a film of Al (100) on Se (10-10) was studied in ML-r²SCAN+rVV10 with HSE06 band edges (remark: this method failed a lab check), where its electron Schottky barrier equals 1.1 eV.

a film of TiTc (110) on Mg2Sn (111) was studied in ML-r²SCAN+rVV10 with HSE06 band edges (remark: this method failed a lab check), where its electron Schottky barrier equals -0.1 eV.

a film of ZrIr3 (110) on cubic LaAlO3 (100), fit 2 was studied in ML-r²SCAN+rVV10 with HSE06 band edges (remark: this method failed a lab check), where its electron Schottky barrier equals 1.3 eV.

a film of Sc3InN (100) on SrSnO3 (010), fit 3 was studied in ML-r²SCAN+rVV10 with HSE06 band edges (remark: this method failed a lab check), where its electron Schottky barrier equals -0.2 eV.

Pm-3m VTc(111) on P-3m1 SrMg2As2(10-11) was studied in ML-r²SCAN+rVV10 with HSE06 band edges (remark: this method failed a lab check), where its electron Schottky barrier equals 0.4 eV.

a film of TmTl (111) on BaO2H2 (001) was studied in ML-r²SCAN+rVV10 with HSE06 band edges (remark: this method failed a lab check; 4f levels left out), where its electron Schottky barrier equals 1.1 eV.

a film of NiAl (110) on VS4 (11-1) was studied in ML-r²SCAN+rVV10 with HSE06 band edges (remark: this method failed a lab check), where its electron Schottky barrier equals 1.0 eV.

Within ML-r²SCAN+rVV10 with HSE06 band edges, a film of TbTe (100) on K2Te (111) (remark: this method failed a lab check; 4f levels left out) is found to have an electron Schottky barrier of 0.4 eV.

a film of Mg (0001) on RbSmS2 (0001) was studied in ML-r²SCAN+rVV10 with HSE06 band edges (remark: this method failed a lab check; 4f levels left out), where its electron Schottky barrier equals 2.9 eV.

I4/mcm CuAl2(110) on P21/c HfO2(10-1) was studied in ML-r²SCAN+rVV10 with HSE06 band edges (remark: this method failed a lab check), where its electron Schottky barrier equals 1.3 eV.

a film of PdTe2 (0001) on InP (110) was studied in ML-r²SCAN+rVV10 with HSE06 band edges (remark: this method failed a lab check), where its electron Schottky barrier equals 0.5 eV.

P42/mnm RuO2(101) on P-3m1 SrCd2Sb2(0001) was studied in ML-r²SCAN+rVV10 with HSE06 band edges (remark: this method failed a lab check), where its electron Schottky barrier equals 0.5 eV.